According to ML-r2SCAN, Sr8PtMn2 (C2/m) has an interband part of Im ε(ω) at a photon energy of 0.75 eV of 35.5.

According to ML-r2SCAN, YCo2Al3 (I-4) has a reflectance R(λ_dip) of 43.2 %.

At the ML-r²SCAN with HSE06 band edges level, an arsenic self-interstitial in Ra3Ga2As4 (C2/c) (in the growth that favours it most) (remark: further charges may be stable) shows a formation energy (charge -1, Fermi level at VBM) of 1.52 eV.

According to ML-r2SCAN, TiRh9Al2 (P4/mmm) has a solar energy absorption of an opaque layer of 30.2 %.

At the ML-r2SCAN level, Na5SnO3N (P21/m) shows a predicted smallest direct band-gap energy E_g,dir of 1.51 eV.

According to ML-r2SCAN, La3ZnCdFe5O14 (Pna21) has a maximum polar LO phonon wavenumber of 726 cm-1.

According to ML-r²SCAN+rVV10, RbGeSe3 (P-1) has a crystal binding energy relative to isolated atoms of 3.32 eV atom⁻¹.

At the ML-r²SCAN+rVV10 and r²SCAN level, BaBe2Se3 (P-3m1) shows a Fröhlich polaron coupling constant for holes of 1.50.